Estimates, from a fitted model

ML-estimated elastic constant C33 [GPa]:
YbCuIn5 97
Mo5SiP2 391
P3121 GaVO4 103
VBi 108
SrZr9N8 380
LuBa2B2Ga 85
Pr2SnAu2 115
Hf4Al3Zn 194